ordered Ca4Sn2.5Ge2.5 (P4mm)
functional: ML-r²SCAN
v_F,rms: 4.6 ×10⁵ m/s

Au8Sn6Ag2TiMg3Li4 (P-4m2)
functional: ML-r²SCAN
v_F,rms: 6.3 ×10⁵ m/s

Ca7Ag intermetallic (I4/mmm)
functional: ML-r²SCAN
v_F,rms: 4.3 ×10⁵ m/s

GdGa6Cu3Au intermetallic (I4/mmm)
functional: ML-r²SCAN
v_F,rms: 7.6 ×10⁵ m/s

yttrium ruthenium silicide YRuSi (I41md)
functional: ML-r²SCAN
v_F,rms: 3.3 ×10⁵ m/s

type-I clathrate Na4Si23
functional: ML-r²SCAN
v_F,rms: 3.6 ×10⁵ m/s

LaPt2Ba intermetallic (P63/mmc)
functional: ML-r2SCAN+rVV10
v_F,rms: 5.3 ×10⁵ m/s

ScSrIn2 intermetallic (Cmcm)
functional: ML-r²SCAN
v_F,rms: 4.4 ×10⁵ m/s

Ca2Mg13Sc4Al9Pd (P1)
functional: ML-r²SCAN
v_F,rms: 3.6 ×10⁵ m/s

Au2Sc3Pd intermetallic (I-43m)
functional: ML-r²SCAN
v_F,rms: 4.7 ×10⁵ m/s

holmium palladium silicide HoPd2Si2 (I4/mmm)
functional: ML-r²SCAN
v_F,rms: 6.8 ×10⁵ m/s

La6SiAs2Te3 (C2/m)
functional: ML-r2SCAN+rVV10
v_F,rms: 5.9 ×10⁵ m/s

Y3Ru3Ga (Cmcm)
functional: ML-r²SCAN
v_F,rms: 3.1 ×10⁵ m/s

Nb8C3N4 (C2/m)
functional: ML-r²SCAN
v_F,rms: 4.4 ×10⁵ m/s

barium nickel tin arsenide BaNi4SnAs2 (P4/mmm)
functional: ML-r²SCAN
v_F,rms: 4.2 ×10⁵ m/s

Er3Cu4Sn4 (C2/m)
functional: ML-r²SCAN
v_F,rms: 6.4 ×10⁵ m/s

Sc6Ba2AsTe3 (C2/m)
functional: ML-r2SCAN+rVV10
v_F,rms: 2.2 ×10⁵ m/s

tantalum rhenium arsenide Ta4ReAs4 (I4/m)
functional: ML-r²SCAN
v_F,rms: 4.0 ×10⁵ m/s

BaSr5Si2 (Immm)
functional: ML-r²SCAN
v_F,rms: 2.3 ×10⁵ m/s

ScCu5Zn2 (P4/mmm)
functional: ML-r²SCAN
v_F,rms: 6.7 ×10⁵ m/s

calcium chromium zinc boride CaCr2Zn2B (Pmn21)
functional: ML-r²SCAN
v_F,rms: 2.7 ×10⁵ m/s

SrHfNi4Al2 intermetallic (P-6m2)
functional: ML-r²SCAN
v_F,rms: 4.6 ×10⁵ m/s

Sc2AlGaPt12 (P4/mmm)
functional: ML-r²SCAN
v_F,rms: 3.7 ×10⁵ m/s

Ta2HfIr3 intermetallic (P4/mmm)
functional: ML-r²SCAN
v_F,rms: 5.8 ×10⁵ m/s

Mg14SnGa intermetallic (P-6m2)
functional: ML-r²SCAN
v_F,rms: 8 ×10⁵ m/s

SnMgAu4 intermetallic (F-43m)
functional: ML-r²SCAN
v_F,rms: 7.9 ×10⁵ m/s

Pt2Mg (P2/m)
functional: ML-r²SCAN
v_F,rms: 6.3 ×10⁵ m/s

Y2ThCr2Si3Ni33 (Fm-3m)
functional: ML-r²SCAN
v_F,rms: 1.4 ×10⁵ m/s

calcium rhodium gallium arsenide Ca2Rh4GaAs3 (P-4m2)
functional: ML-r²SCAN
v_F,rms: 4.4 ×10⁵ m/s

silver ruthenium telluride Ag2Ru3Te8 (C2/m)
functional: ML-r2SCAN+rVV10
v_F,rms: 2.6 ×10⁵ m/s

Ta5W4Zn (P4/mmm)
functional: ML-r²SCAN
v_F,rms: 4.9 ×10⁵ m/s

Sc4GeP2S (P2/m)
functional: ML-r²SCAN
v_F,rms: 5.7 ×10⁵ m/s